Estimated by a model fitted to DFT

When Pt on interstitial sites carrying total charge +3 in ZnO (P63mc) (wurtzite) is calculated with ML-HSE06, the energy barrier for diffusion (excluding formation) is 1.09 eV.

We ran estimated r2SCAN on substitutional Pt on the Si sublattice diffusing with a Si vacancy in fluorite-type CoSi2 and found that its kinetic barrier to long-range diffusion is 2 eV.

When diffusing W interstitials carrying total charge +6 in HfO2 (monoclinic) is calculated with surrogate r2SCAN, the long-range migration barrier is 2.44 eV.

When diffusing Au interstitials carrying total charge -1 in YOF (R-3m) (rhombohedral) is calculated with ML-estimated r2SCAN, the diffusion barrier is 1.45 eV.